At the ML-r2SCAN with HSE06 band edges level, the PdSn/ZnSe(001) interface (remark: this method failed a lab check) shows a Schottky barrier to the conduction band of 1.12 eV.